Estimates from a network trained on simulations for real and hypothetical materials:

Calculations on Zr3Ti3Ge4N4 (P3m1) with ML-r2SCAN yield a bulk modulus of 167 GPa. Calculations on amorphous Ba63La29Hf8 oxynitride with 76% N with ML-r2SCAN (remark: a learned potential made the glass) yield a static dielectric constant of 20.8. With ML-r2SCAN, we obtain for an amorphous SiO2/HfO2 stack with an oxide layer whose cations are 75% neodymium and 25% calcium (remark: a learned potential made the glass; this method failed a lab check; the HfO2 is largely crystalline) a threshold shift of -0.693 V. With ML-r2SCAN, we obtain for one indium and one tin atom with their lattice sites swapped in YIn2Sn2 (I4/mmm) (charge: 0) an energy to exchange two nearby atoms of 0.20 eV. Calculations on α-CdP2(100) with ML-r2SCAN+rVV10 yield an ionization potential of 4.85 eV. With ML-r2SCAN, we obtain for amorphous Si62Al31Y7 oxynitride with 30% N (remark: a learned potential made the glass) a formation energy of -2.40 eV/atom. Calculations on Nb3Al on amorphous SiO2 with ML-r2SCAN (remark: a learned potential made the glass) yield a unrelaxed work of separation of 1.45 J/m². Calculations on LiCd2GaO4 (Pc) with ML-r2SCAN and PBEsol+U yield a static dielectric constant of 9.4. With ML-r2SCAN+rVV10, we obtain for the ZrTe5 bilayer (remark: this method failed a lab check) a work of separation of 0.270 J/m². With ML-r2SCAN, we obtain for LuCu2Si2(213) (I4/mmm) an adsorption energy of CO by r2SCAN of -1.11 eV. Calculations on Hf2ZrMo3S6O6 (P-6) (temperature: 300) with ML-r2SCAN+rVV10 yield a mean lattice thermal conductivity with one isotope of each element at 300 K by the Boltzmann equation in r2SCAN of 26.2 W/(m K). Calculations on a-Ge0.29Se0.04S0.67 with ML-r2SCAN+rVV10 (remark: a learned potential made the glass) yield a Young's modulus of 12.8 GPa. With ML-r2SCAN+rVV10, we obtain for amorphous Ge41In30Te29 (remark: a learned potential made the glass) a density of 5.84 g/cm³. With ML-r2SCAN+rVV10, we obtain for the Ti3C2Cl2/monolayer MoSe2 junction a unrelaxed work of separation of 0.28 J/m². Calculations on P63/mmc MoSe2(0001) on Pnma Bi2S3(100) with ML-r2SCAN+rVV10 with HSE06 band edges yield a valence offset (film less substrate) of 0.70 eV. Calculations on NiAl (110) on top of ZnTiO3 (10−14) with ML-r2SCAN+rVV10 (remark: this method failed a lab check) yield a work of separation of 1.22 J/m². Calculations on AgTl2TaO4(TeO3)2(1-10) (P-1) with ML-r2SCAN yield a surface energy of 0.28 J/m2. Calculations on a dilute Si solute in In (I4/mmm) with ML-r2SCAN yield a heat of solution from its element of 1.24 eV. With ML-r2SCAN, we obtain for Ac2(SeO4)3 (R-3c) a predicted band gap of 4.85 eV. Calculations on Li24Hf12PN23 (P31m) with ML-r2SCAN yield a predicted band gap of 1.78 eV. Calculations on Sr (001) on top of CaO (001) with ML-r2SCAN+rVV10 (remark: this method failed a lab check) yield a work of separation of 0.41 J/m². Calculations on CsSr(CO3)F (P-6m2) with ML-GW (G₀W₀@r2SCAN) yield a predicted band gap of 7.69 eV. With ML-r2SCAN, we obtain for Zr3InSb3 (Fmm2) a plasma frequency of 2.41 eV. Calculations on Na(110) on RhSi(001) (FeSi structure) with ML-r2SCAN+rVV10 (remark: this method failed a lab check) yield a work of separation of 1.45 J/m². With ML-r2SCAN+rVV10, we obtain for the Ir (111)/monolayer PbI2 junction a unrelaxed work of separation of 0.45 J/m². With ML-r2SCAN+rVV10 with HSE06 band edges, we obtain for In (101) on top of CaTiO3 (001) an electron barrier of 0.15 eV. Calculations on Cr2Pd2Pt (C2/m) with ML-r2SCAN yield a plasma frequency of 2.73 eV. With ML-r2SCAN and r2SCAN+rVV10, we obtain for Al2HfSe5 (C2/m) a static dielectric constant of 13.6. Calculations on Sc2AuZn(111) (Fm-3m) with ML-RPBE yield an adsorption energy of C by RPBE of 2.03 eV. Calculations on TlMg2MoO6 (R3) with ML-HSE06 yield a predicted band gap of 1.47 eV. Calculations on Sr2Ag2ZrSe5(10-1) (C2/m) (from the bulk band edges) with ML-r2SCAN yield an ionization potential of 4.79 eV. With ML-r2SCAN+rVV10 with HSE06 band edges, we obtain for a Hf3Ge2 (110) (P4/mbm)/GeTe (110) (Fm-3m) stack, fit 4 (remark: this method failed a lab check) an electron barrier of 0.37 eV.